These calculated values have been blurred a little, so none is exact

| Formula | Space group | Case | Theory | Remark | Binding energy of the complex formed via Ti_Hf(0) + v_Hf(-4) → Ti_Hf–v_Hf(-4) [eV] |
|---|---|---|---|---|---|
| monoclinic HfO2 | P21/c | Hf vacancy immediately neighbouring the Ti_Hf substitutional defect | approximate HSE06 | Ti_Hf–v_Hf(-4) may not be converged; Ti_Hf–v_Hf can rearrange into a lower defect; v_Hf(-4) may not be converged | 0.64 |